| compound | theory | remark | ε_s |
|---|---|---|---|
| melt-quenched amorphous (ZnO)0.788(Ga2O3)0.182(In2O3)0.03 | ML-DFT (r2SCAN) | a learned potential made the glass | 12.3 |
| melt-quenched amorphous Y0.59Si0.41O1.038N0.445 | ML-DFT (r2SCAN) | a learned potential made the glass | 14.8 |
| melt-quenched amorphous (Al2O3)0.84(La2O3)0.16 | ML-DFT (r2SCAN) | a learned potential made the glass | 11.3 |
| melt-quenched amorphous Si0.57B0.28Al0.15O1.007N0.519 | ML-DFT (r2SCAN) | a learned potential made the glass | 5.40 |
| amorphous Zn60Si40 oxide | ML-DFT (r2SCAN) | a learned potential made the glass | 8.4 |
| amorphous Ge83Zr17 oxide | ML-DFT (r2SCAN) | a learned potential made the glass | 7.6 |
| amorphous Zn36In28Ga19S17 oxide | ML-DFT (r2SCAN) | a learned potential made the glass | 12.0 |
| melt-quenched amorphous (Al2O3)0.695(TeO2)0.305 | ML-DFT (r2SCAN) | a learned potential made the glass | 10.1 |
| melt-quenched amorphous (Ta2O5)0.285(BaO)0.54(Sc2O3)0.175 | ML-DFT (r2SCAN) | a learned potential made the glass | 15.6 |
| amorphous Si45Ti28Lu14Mg13 oxide | ML-DFT (r2SCAN) | a learned potential made the glass | 9.9 |
| melt-quenched amorphous (Bi2O3)0.62(Y2O3)0.194(SrO)0.148(Al2O3)0.037 | ML-DFT (r2SCAN) | a learned potential made the glass | 20.7 |
| melt-quenched amorphous (HfO2)0.421(Y2O3)0.17(ZrO2)0.269(TiO2)0.14 | ML-DFT (r2SCAN) | a learned potential made the glass | 21.2 |
| melt-quenched amorphous (B2O3)0.681(HfO2)0.319 | ML-DFT (r2SCAN) | a learned potential made the glass | 5.76 |
| melt-quenched amorphous As20Sb44Te31S5 (at.%) | ML-DFT (r2SCAN) | a learned potential made the glass | 41.2 |
| melt-quenched amorphous (In2O3)0.212(SnO2)0.315(ZrO2)0.303(ZnO)0.17 | ML-DFT (r2SCAN) | a learned potential made the glass | 17.2 |
| melt-quenched amorphous (B2O3)0.83(Al2O3)0.17 | ML-DFT (r2SCAN) | a learned potential made the glass | 3.93 |
| melt-quenched amorphous (B2O3)0.321(SiO2)0.54(Y2O3)0.139 | ML-DFT (r2SCAN) | a learned potential made the glass | 6.24 |
| melt-quenched amorphous (SiO2)0.772(Al2O3)0.087(WO3)0.141 | ML-DFT (r2SCAN) | a learned potential made the glass | 4.68 |
| a-Zr67Ti33 (at.%, density 2.450 g/cm³) | ML-DFT (r2SCAN) | a learned potential made the glass | 17.2 |
| amorphous Zr77Sc14La9 oxide | ML-DFT (r2SCAN) | a learned potential made the glass | 23.8 |
| amorphous Si60Cu24Te16 oxide | ML-DFT (r2SCAN) | a learned potential made the glass | 6.37 |
| amorphous Zn69W19In12 oxide | ML-DFT (r2SCAN) | a learned potential made the glass | 14.5 |
| amorphous La67Al19Ti9Nb5 oxide | ML-DFT (r2SCAN) | a learned potential made the glass | 22.5 |
| melt-quenched amorphous Sn50Si21Se29 (at.%) | ML-DFT (r2SCAN) | a learned potential made the glass | 23.5 |